Estimates, from a fitted model

Columns: ML-estimated band gap energy [eV]; ML-estimated linear expansion coefficient [ppm/K]
LaMnS₃ | 1.2 14.9
GaAgSi3Se8 | 2.5 10.1
RbVS₃ [Pbcm] | 1.3 28.6
Gd1.98Sm0.02Sn2O7 | 4.9 7.8
S0.5Te0.5 | 1.4 27.9
Ba₂LaAg₅S₅.₈₈Se₀.₁₂ | 2.0 15.8
Cs₂KScI₆ [Fm3̄m] | 3.0 33.0
SrEu₂Te₃S₆ | 1.2 14.5
Y0.1Al0.9N | 5.1 4.9
Ga₁.₉Bi₀.₁O₃ | 4.6 7.1
SnS₁.₇₅Te₀.₂₅ | 1.6 11.4
CaCs₂Cl₄ | 7.8 32.8
Eu₂MnCo₂S₆O | 0.9 11.4
CsSn₀.₂₂Ge₀.₇₈Br₃ | 2.3 29.6
CdTe0.6Se0.35S0.05 | 1.4 4.9
Sn₅PbO₁₂ | 3.2 4.3